Estimates, from a fitted model

ML-estimated linear thermal expansion coefficient [10⁻⁶ K⁻¹]:
Pd₀.₉Co₀.₁: 13.2
CuSnS₂: 11.3
KDySiS2O10: 15.0
LiClO3: 44.1
Ir₀.₁Pt₀.₉: 8.8
VC₀.₇N₀.₃: 8.1
LaGaSi: 13.0
Au₀.₁In₀.₉: 25.9